| formula | space group | system | theory | result |
|---|---|---|---|---|
| Ca2Ni2Sn | C2/c | neutral Sn vacancy defect (v_Sn), Sn-rich | ML-r2SCAN | defect formation energy 2.85 eV |
| Sr10La3Cd2As11 | R-3c | - | ML-r2SCAN | estimated band gap 1.00 eV |
| Ac3Lu6At3O11F2 | P-1 | - | ML-HSE06 | estimated band gap 3.41 eV |
| Al2(SeO3)2(SeO4) | P2_1/c | (10-1) slab | ML-r2SCAN+rVV10 | surface formation energy 0.61 J m-2 |